# ML estimates for possibly hypothetical materials (not first-principles results)

When Nb2O11Te2 (Imm2) is calculated with ML-HSE06 hybrid DFT, the estimated energy gap is 3.52 eV.
We ran an ML model of the study of a defect (r2SCAN, against HSE06's band edges) on Ti on Cu's site in Cu6Zn3Sn3Se4S8 (Cm) (remark: further charges may be stable) and found that its formation energy of the defect with the Fermi level at mid-gap, under growth conditions that favour it is 2.24 eV.
When gallium arsenide (110) with a lithium sulfide (110) overlayer is calculated with ML-r2SCAN+rVV10 (remark: this method failed a lab check), the work of interfacial separation is 1.21 J/m2.
When the amorphous alumina/MgPt interface, with 4.5 O/nm² at the interface is calculated with ML-r2SCAN meta-GGA (remark: a learned potential made the glass; this method failed a lab check), the EWF is 4.63 eV.
When potassium chloride (110) (rock salt type) covered by yttrium(0001) is calculated with ML-r2SCAN+rVV10 with HSE06 band edges, the n-type Schottky barrier height is 1.10 eV.
We ran an ML model of a dielectric-dependent hybrid with spin–orbit coupling on the β-Al1.25In0.5Ga0.25O3–β-AlIn0.25Ga0.75O3 heterointerface grown on β-Al0.75In0.5Ga0.75O3(010) (remark: this method failed a lab check) and found that its E_c(β-AlIn0.25Ga0.75O3) - E_c(β-Al1.25In0.5Ga0.25O3) is 0.17 eV.
We ran ML-r2SCAN+rVV10 with HSE06 band edges on a Sn-on-Sc substitution (Sn_Sc) in BiScTe3 (R3m) (growth conditions most conducive to defect formation) (remark: further charges may be stable) and found that its defect formation energy at mid-gap is -0.17 eV.
We ran an ML model of the study of a defect (r2SCAN, against HSE06's band edges) on a Ru-on-Ta substitution (Ru_Ta) in LuO4Ta (P2/c) (remark: further charges may be stable) and found that its formation energy of the defect with the Fermi level at mid-gap, under growth conditions that favour it is 0.67 eV.
We ran ML-r2SCAN meta-GGA on FeMoWCo metallic glass (atomic ratio Fe:Mo:W:Co = 40:30:17:13) (remark: a learned potential made the glass; the modulus is about 15% above a fully relaxed glass's) and found that its Young's modulus E is 166 GPa.
We ran ML-PBEsol with spin–orbit coupling on Sr6CaMg (I4/mmm) and found that its ρ(300 K) is 29.4 micro-ohm cm.
We ran ML-r2SCAN meta-GGA on Ir3Mg on amorphous ZrO2 with 4.5 O/nm² between them (remark: a learned potential made the glass; this method failed a lab check) and found that its EWF is 4.61 eV.
When a-Si32.35Li5.39Al0.77O47.34N14.14 is calculated with ML-r2SCAN with HSE06's shift (remark: a learned potential made the glass; this method failed a lab check), the estimated Tauc gap is 5.80 eV.
When ruthenium diboride (110) (ruthenium diboride type) covered by tantalum(110) is calculated with ML-r2SCAN+rVV10 (remark: this method failed a lab check), the work of separation (WoS) is 5.18 J/m2.
We ran ML-HSE06 hybrid DFT on ZnGa2Te2S2 (C2/m) and found that its ε_∞ is 7.03.
We ran ML-r2SCAN meta-GGA on the amorphous zirconia/largely disordered TaSc interface, with 7 O/nm² at the interface (remark: a learned potential made the glass) and found that its ideal work of separation with unrelaxed surfaces is 4.02 J/m2.
We ran ML-r2SCAN+rVV10 on Sb4TeSe5 (P21/m) and found that its average linear thermal expansivity at T = 300 K is 16.6 ×10⁻⁶ K⁻¹.